Compound; Symmetry; Theory; F_vib(50 K) [meV/atom]
tetragonal Sr₃WN₄; I4̄2m, #121; ML-r2SCAN meta-GGA; 57
tetragonal K₂PbAs₄O₁₂; I4̄, #82; ML-r2SCAN meta-GGA; 68
trigonal AlNa₂O₆; P321, #150; ML-r2SCAN meta-GGA; 70
monoclinic ZnSb₄O₉; P2/c, #13; ML-r2SCAN meta-GGA; 65
orthorhombic Ra₂Nb₂O₇; Imma, #74; ML-r2SCAN meta-GGA; 56
CaTi2O5; C2; ML-r2SCAN meta-GGA; 69
monoclinic Ni₅B₄O₁₀F₂; C2/c, #15; ML-r2SCAN meta-GGA; 95
orthorhombic PtSn₂Te₂S₂; Imm2, #44; ML-r2SCAN+rVV10; 25
WN2; P63/mmc; ML-r2SCAN meta-GGA; 96
orthorhombic Te(PO₄)F; Cmcm, #63; ML-r2SCAN+U; 81
SrTiSnO5; P21/c; ML-r2SCAN meta-GGA; 65
tetragonal AlO; P4₁2₁2, #92; ML-r2SCAN meta-GGA; 85